Crystal & Symmetry & Functional & Result \\
\hline
Lu$_{13}$Bi$_{3}$O$_{24}$ & C2 & ML-r²SCAN and HSE06 & C$_{11}$ 231 GPa \\
Tl(IF5)2(HF2) & I4/mcm & ML-hybrid DFT (HSE06) & estimated minimum direct band gap 5.84 eV \\